Surrogate-model predictions

Q: What does surrogate HSE06 give for a complex of an extra Cu atom between lattice sites and the Mn_Hf substitutional defect at nearest-neighbour separation in monoclinic HfO2 [P21/c] (remark: shallow levels aren't counted)?
A: The transition level above valence band (0/-1) is 3.12 eV.